In place of calculations or measurements, all entries below give a machine-learned model's estimate of what the named method would yield. Some random noise has been added.

Within the surrogate DFT (r2SCAN) approximation, the best-site segregation energy for hafnium at an interstitial site sitting between the Au film and the Ge(111) surface (remark: an idealized interface) takes the value -2.2 eV.
System: silicon occupying one Ge site at an interface site in the GdSi$_2$/Ge(111) stack (remark: an idealized interface); functional: surrogate DFT (r2SCAN); interface segregation energy (lowest-energy interface site minus semiconductor bulk site): -0.18 eV.
The surrogate DFT (r2SCAN) data give the segregation energy (energy change on moving the dopant from inside the semiconductor to its most stable interface site) for a single antimony atom replacing Si where Sc$_3$Si$_5$ meets Si(001) (remark: an idealized interface) as -1.4 eV.
When substitutional silicon placed at the Nb$_5$Si$_3$ (relaxed from COD 1528784)-on-Ge(001) interface (remark: an idealized interface) is treated with surrogate DFT (r2SCAN), the interfacial dopant segregation energy is about 0.07 eV.
Surrogate DFT (r2SCAN) puts the segregation energy (dopant energy at the best interface site minus that inside the semiconductor) for substitutional sulfur at an interface site in the Sb (arsenic type)/SiGe(001) stack (remark: an idealized interface) at -2.1 eV.
With the surrogate DFT (r2SCAN) functional, the segregation energy per dopant atom for the oxygen interstitial at the SiGe(001) face beneath a layer of PdIn (remark: an idealized interface) works out to -1.3 eV.
Going by surrogate DFT (r2SCAN), the segregation energy per atom (most stable interface position minus a position inside the semiconductor) for the tellurium-on-Si substitution at the interface of Si(001) with an overlayer of Mo (remark: an idealized interface) should be -0.3 eV.
In surrogate DFT (r2SCAN), the best-site segregation energy (interface minus semiconductor interior) associated with an interface between BaGe$_6$ (relaxed from COD 4341768) and Si(001) containing the zinc-on-Si substitution (remark: an idealized interface) is -2.0 eV.
This section concerns phosphorus at a site normally held by Ge at the Ge(111) face beneath a layer of Lu$_3$Si$_5$ (AlB2 type with ordered vacancies) (remark: an idealized interface), whose segregation energy per dopant atom in surrogate DFT (r2SCAN) is about -1.6 eV.
We report the surrogate DFT (r2SCAN) interfacial segregation energy (energy at the preferred interface site, taking the semiconductor interior as zero) for magnesium on the Ge sublattice at the interface of Re on Ge(001) (remark: an idealized interface) as -2.2 eV.
Turning to the Se_Si substitutional defect at the interface of Pd on Si(110) (remark: an idealized interface), the surrogate DFT (r2SCAN) interfacial segregation energy amounts to -2.18 eV.
For a system consisting of silicon on the Ge sublattice at the boundary between Ge(110) and a film of Mo (remark: an idealized interface), the surrogate DFT (r2SCAN) segregation energy (best interface site versus semiconductor bulk, negative values favour pile-up) is -0.5 eV.
For reference, the surrogate DFT (r2SCAN) segregation energy (dopant energy at the best interface site minus that inside the semiconductor) for the Al_i defect at the interface of Be on Si(110) (remark: an idealized interface) is -1.92 eV.
